Estimated by a model fitted to DFT

Pd7Se2 (001)/FePt (001); surrogate r²SCAN+rVV10; work of separation 3.69 J m-2
YAg (111)/cubic La (100); surrogate r²SCAN+rVV10; work of separation 1.89 J m-2
Pm-3m MgPd(111) on Fm-3m Au(111); surrogate r²SCAN+rVV10; work of separation 2.58 J m-2
CrN (100)/PbTe (100); surrogate r²SCAN+rVV10; work of separation 0.68 J m-2
LiNbO3 (11-20)/BaMg2Bi2 (0001); surrogate r²SCAN+rVV10; work of separation 0.99 J m-2
YPt2 (111)/Al (111); surrogate r²SCAN+rVV10; work of separation 3.91 J m-2
LaOF (001)/Cu2HgSiTe4 (001); surrogate r²SCAN+rVV10; work of separation 0.48 J m-2
NiAl(110) on GaPO4(01−12) (berlinite structure); surrogate r²SCAN+rVV10 (remark: this method failed a lab check: a work of adhesion's change between two substrates); work of separation 0.97 J m-2
K2PdCl6 (111)/CaH2 (001); surrogate r²SCAN+rVV10; work of separation 0.85 J m-2
Mo2C (101)/MgCl2 (0001); surrogate r²SCAN+rVV10 (remark: this method failed a lab check: work of separation); work of separation 0.47 J m-2
P63/mmc Re(0001) on C2/m TiO(201); surrogate r²SCAN+rVV10; work of separation 3.25 J m-2
Fe (100)/Al (110); surrogate r²SCAN+rVV10; work of separation 4.61 J m-2
TiO2 (101) (I4_1/amd)/PbSb2O6 (10-11); surrogate r²SCAN+rVV10; work of separation 1.12 J m-2
Hf (0001)/CoB (210); surrogate r²SCAN+rVV10; work of separation 4.9 J m-2
Si-terminated Mo5Si3 (110)/Ni (111) interface; surrogate r²SCAN+rVV10 (remark: this method has passed no lab check, and failed one on pairs that react); work of separation 4.47 J m-2
Im-3m Ta(110) on I-42d AgGaTe2(110); surrogate r²SCAN+rVV10 (remark: this method failed a lab check: work of separation); work of separation 2.35 J m-2
monoclinic BiVO4 (010)/Sr3SiO (010); surrogate r²SCAN+rVV10; work of separation 1.6 J m-2
MgF2 (110)/BaMg2P2 (0001); surrogate r²SCAN+rVV10; work of separation 0.68 J m-2
Cr2AlC (10-10)/SrMg (100); surrogate r²SCAN+rVV10; work of separation 1.89 J m-2
Nb5Ge3 (110)/YAg (110); surrogate r²SCAN+rVV10; work of separation 2.81 J m-2
NiTe2 (0001)/trigonal La2O3 (01-11); surrogate r²SCAN+rVV10 (remark: this method failed a lab check: work of separation); work of separation 0.52 J m-2
Pm-3m YZn(100) on Pbcm CaNb2O4(010); surrogate r²SCAN+rVV10 (remark: this method failed a lab check: work of separation); work of separation 1.17 J m-2
Al-terminated AlB2 (0001)/Zr (0001) interface; surrogate r²SCAN+rVV10 (remark: this method has passed no lab check, and failed one on pairs that react); work of separation 3.77 J m-2
TiSi2 (001) (Cmcm)/PdTe (10-10); surrogate r²SCAN+rVV10; work of separation 1.75 J m-2